La3Hf2O8Cl (space group C2/c), lanthanum vacancy hopping, ion charge: 3, path: the easiest by ML-r2SCAN on a learned potential's paths => migration energy ΔE_m 2.58 eV
CdIn2Te4 (space group I-4), cadmium vacancy hopping, ion charge: 2, path: the easiest by ML-r2SCAN+rVV10 on a learned potential's paths => migration energy ΔE_m 1.19 eV
Sr2TiO4 (space group P21/c), Sr migration by the vacancy mechanism, charge: 2, path: the easiest by ML-HSE06 on a learned potential's paths => migration energy ΔE_m 1.60 eV
TaPtSb6 (space group C2/m), antimony vacancy hopping, path: the easiest by ML-r2SCAN+rVV10 on a learned potential's paths => migration energy ΔE_m 0.85 eV
Zn7Cd4HgTe4Se8 (space group P4mm), Se migration by the interstitial mechanism, path: the easiest by ML-r2SCAN+rVV10 on a learned potential's paths => migration energy ΔE_m 0.42 eV
MgSe (space group F-43m), selenium vacancy hopping, ion charge: -2, path: the easiest by ML-r2SCAN on a learned potential's paths => migration energy ΔE_m 1.34 eV
Mg2CdS3 (space group Cc), cadmium vacancy hopping, ion charge: 2, path: the easiest by ML-HSE06 on a learned potential's paths => migration energy ΔE_m 0.92 eV
Si2Se3 (space group Pnma), Se migration by the vacancy mechanism, charge: -2, path: the easiest by ML-HSE06 on a learned potential's paths => migration energy ΔE_m 0.92 eV
Co6ZnGa (space group P-6m2), interstitial cobalt diffusion, path: the easiest by ML-r2SCAN on a learned potential's paths => migration energy ΔE_m 0.32 eV
LiBa2InTe3 (space group P-3m1), indium vacancy hopping, ion charge: 1, path: the easiest by ML-HSE06 on a learned potential's paths => migration energy ΔE_m 1.23 eV
Ra2BaLaPd4 (space group Pmm2), interstitial palladium diffusion, path: the easiest by ML-r2SCAN on a learned potential's paths => migration energy ΔE_m 0.49 eV
Ti3Cr3As2P (space group P-31m), chromium vacancy hopping, path: the easiest by ML-r2SCAN on a learned potential's paths => migration energy ΔE_m 1.81 eV
Y5PtSe4 (space group I4/mmm), selenium vacancy hopping, path: the easiest by ML-r2SCAN+rVV10 on a learned potential's paths => migration energy ΔE_m 2.03 eV
Ba2Ti7O16 (space group R-3), barium vacancy hopping, ion charge: 2, path: the easiest by ML-r2SCAN on a learned potential's paths => migration energy ΔE_m 1.50 eV
ZrMo6S8 (space group P-1), S migration by the vacancy mechanism, charge: -2, path: the easiest by ML-r2SCAN+rVV10 on a learned potential's paths => migration energy ΔE_m 1.57 eV
Be(SbF6)F (space group Imma), beryllium vacancy hopping, ion charge: 2, path: the easiest by ML-r2SCAN on a learned potential's paths => migration energy ΔE_m 1.45 eV
YRh4As2 (space group P42/mnm), Rh migration by the interstitial mechanism, path: the easiest by ML-r2SCAN on a learned potential's paths => migration energy ΔE_m 0.73 eV
AgAlS2 (space group I-42d), interstitial silver diffusion, ion charge: 1, path: the easiest by ML-HSE06 on a learned potential's paths => migration energy ΔE_m 0.08 eV
NaLi2YSb2 (space group P-3m1), lithium vacancy hopping, ion charge: 2, path: the easiest by ML-r2SCAN on a learned potential's paths => migration energy ΔE_m 0.87 eV
TaN (space group P6_3/mmc), nitrogen vacancy hopping, path: the easiest by ML-r2SCAN on a learned potential's paths => migration energy ΔE_m 3.83 eV
FeB4 (space group Pnnm), boron vacancy hopping, path: the easiest by ML-r2SCAN on a learned potential's paths => migration energy ΔE_m 1.17 eV
In6HfS8 (space group Fm-3m), sulfur vacancy hopping, path: the easiest by ML-r2SCAN on a learned potential's paths => migration energy ΔE_m 1.27 eV
CaRu2Al9 (space group P6/mmm), Al migration by the interstitial mechanism, path: the easiest by ML-r2SCAN on a learned potential's paths => migration energy ΔE_m 0.80 eV
ZrNi3 (space group P6_3/mmc), interstitial nickel diffusion, path: the easiest by ML-r2SCAN on a learned potential's paths => migration energy ΔE_m 0.40 eV